Predictions of a model fitted to DFT (not calculations):

[ML-r²SCAN] HfCo2RuGe in P4/mmm: shear modulus = 100 GPa
[ML-r²SCAN] Ga3CBi in Pm-3m: shear modulus = 43.6 GPa
[ML-r²SCAN] MgZrRuPt in F-43m: shear modulus = 78 GPa
[ML-r²SCAN] YAlNi5IrRh in R-3m: shear modulus = 79 GPa
[ML-r²SCAN] ordered Mg0.625Zn0.375S in Cc: shear modulus = 24.9 GPa
[ML-r²SCAN] Heusler Rh2HfAl: shear modulus = 43.9 GPa
[ML-r2SCAN+U] Hg11Fe2O14 in P-3m1: shear modulus = 14.1 GPa
[ML-r²SCAN] ZnPdAs2O6 in Cmmm: shear modulus = 46.0 GPa
[ML-r²SCAN] Li6Ti2O7 in C2/c: shear modulus = 79 GPa
[ML-r2SCAN+U] Ga2CrV3O12 in C2/m: shear modulus = 78 GPa
[ML-r²SCAN] NaAuSe in P4/nmm: shear modulus = 10.9 GPa
[ML-r²SCAN] La8ZnBi5 in I-4: shear modulus = 23.3 GPa
[ML-r2SCAN+rVV10] K4Ta2S11 in P-1: shear modulus = 8.8 GPa
[ML-r²SCAN] Y3IrB7 in Cmcm: shear modulus = 148 GPa
[ML-r²SCAN] Tm3InSi3O4 in P-1: shear modulus = 46.2 GPa
[ML-r²SCAN] Ca3V5Cr3Cu6Pt9 in P-4m2: shear modulus = 60 GPa